Surrogate-model predictions

Task: estimate the estimated HSE06 hybrid DFT result for a substitutional Y impurity at the Ga site paired with a substitutional Sn impurity at the Ga site in wurtzite GaN (space group P6₃mc, no. 186).
Answer: binding energy (positive if they attract) (Sn_Ga(+1) + Y_Ga(0) → Sn_Ga–Y_Ga(+1)) -0.03 eV

Task: estimate the ML-estimated HSE06 hybrid DFT result for a substitutional Mn impurity at the Ga site paired with a substitutional Li impurity at the Ga site in monoclinic Ga₂O₃.
Answer: binding energy (positive if they attract) (Fermi level at the conduction band's bottom) -0.87 eV

Q: What does surrogate r2SCAN meta-GGA give for Re migration by the vacancy mechanism in TiC (space group Fm-3m) (rock-salt, on C's site, paired with a vacancy of C)?
A: The migration barrier is 4.89 eV.

Task: estimate the ML-estimated r2SCAN meta-GGA result for Fe migration by the vacancy mechanism in SiC (space group F-43m) (3C, on C's site, paired with a vacancy of C, charge +2).
Answer: migration barrier 6.17 eV

Task: estimate the ML-estimated HSE06 hybrid DFT result for a substitutional C impurity at the O site paired with a substitutional Be impurity at the Hf site in monoclinic HfZrO₄ (space group Pc, no. 7) (alloy in an ordered configuration) (remark: shallow levels aren't counted).
Answer: transition level above valence band (+4/+2) 2.75 eV

Task: estimate the ML-estimated r2SCAN meta-GGA result for Cl hopping between interstitial positions in cubic In₂O₃ (space group Ia3̄, no. 206) (bixbyite, q=+3).
Answer: migration barrier 1.67 eV

Q: What does ML-predicted HSE06 hybrid DFT give for a substitutional B impurity at the Al site paired with a substitutional Ag impurity at the Al site in wurtzite AlN?
A: The binding energy (positive if they attract) (Fermi level at mid-gap) is 0.36 eV.

Task: estimate the estimated HSE06 hybrid DFT result for C migration by the vacancy mechanism in Y3Al5O12 (space group Ia-3d) (garnet, on O's site, paired with a vacancy of O, charge -2).
Answer: migration barrier 3.65 eV

Task: estimate the ML-estimated HSE06 hybrid DFT result for an interstitial Mn atom paired with a substitutional B impurity at the Al site in theta-Al₂O₃ (space group C2/m, no. 12) (remark: shallow levels aren't counted).
Answer: transition level above valence band (+2/+1) 2.8 eV

Q: What does surrogate HSE06 hybrid DFT give for an interstitial Co atom paired with a substitutional Be impurity at the Sc site in cubic Sc₂O₃ (space group Ia3̄, no. 206)?
A: The binding energy (positive if they attract) (Be_Sc(-1) + Co_i(+2) → Be_Sc–Co_i(+1)) is 1.62 eV.

Task: estimate the ML-predicted HSE06 hybrid DFT result for diffusion of the Te(O)-V(O) complex in hexagonal ZnO (space group P6₃mc, no. 186) (wurtzite, q=+1).
Answer: migration barrier 2.7 eV

Q: What does estimated HSE06 hybrid DFT give for N on O's site next to Sn on Mg's site in MgO (space group Fm-3m) (remark: shallow levels aren't counted)?
A: The transition level above valence band (+2/+1) is 0.72 eV.

Q: What does ML-HSE06 hybrid DFT give for a substitutional P impurity at the O site paired with a substitutional Ge impurity at the Zr site in monoclinic ZrO₂ (space group P2₁/c, no. 14)?
A: The binding energy (positive if they attract) (between neutral defects) is 1.61 eV.

Q: What does ML-predicted HSE06 hybrid DFT give for a substitutional Zn impurity at the W site paired with a substitutional Zn impurity at the W site in 2H-WSe₂?
A: The binding energy (positive if they attract) (Zn_W(0) + Zn_W(0) → Zn_W–Zn_W(0)) is 1.13 eV.

Q: What does ML-HSE06 hybrid DFT give for a substitutional N impurity at the O site paired with a substitutional Ag impurity at the Hf site in m-HfO₂ (remark: shallow levels aren't counted)?
A: The transition level above valence band (+1/0) is 1.88 eV.

Task: estimate the surrogate r2SCAN meta-GGA result for Sn migration by the vacancy mechanism in Au (space group Fm-3m) (fcc, on Au's site, paired with a vacancy of Au).
Answer: migration barrier 0.68 eV

Q: What does surrogate HSE06 hybrid DFT give for diffusion of the Ca(Ti)-V(Ti) complex in tetragonal TiO₂ (space group I4₁/amd, no. 141) (anatase, q=-6)?
A: The migration barrier is 2.17 eV.

Task: estimate the ML-estimated HSE06 hybrid DFT result for an interstitial K atom paired with a substitutional Zr impurity at the Y site in C-type Y₂O₃.
Answer: binding energy (positive if they attract) (between neutral defects) 0.81 eV

Q: What does ML-predicted HSE06 hybrid DFT give for an interstitial Li atom paired with an interstitial Li atom in ZB GaAs?
A: The binding energy (positive if they attract) (Fermi level at the valence band's top) is -0.3 eV.

Task: estimate the estimated HSE06 hybrid DFT result for Al on Cu's site next to P on Cu's site in Cu2O (space group Pn-3m).
Answer: binding energy (positive if they attract) (between neutral defects) 0.27 eV

Q: What does surrogate r2SCAN meta-GGA give for Cd hopping between interstitial positions in hexagonal BN (space group P6₃/mmc, no. 194) (hexagonal, q=+2)?
A: The migration barrier is 0.3 eV.

Task: estimate the ML-predicted HSE06 hybrid DFT result for a substitutional Be impurity at the Mo site paired with a substitutional Al impurity at the Mo site in molybdenite (MoS₂) (space group P6₃/mmc, no. 194).
Answer: binding energy (positive if they attract) (Al_Mo(-1) + Be_Mo(0) + h⁺ → Al_Mo–Be_Mo(0)) 0.82 eV

Task: estimate the ML-estimated HSE06 hybrid DFT result for Cr hopping between interstitial positions in cubic Si (space group Fd3̄m, no. 227) (diamond-cubic, q=0).
Answer: migration barrier 0.95 eV

Q: What does ML-predicted HSE06 hybrid DFT give for an O monovacancy paired with a substitutional In impurity at the Be site in wurtzite BeO (space group P6₃mc, no. 186)?
A: The binding energy (positive if they attract) (In_Be(0) + v_O(0) → In_Be–v_O(0)) is 4.08 eV.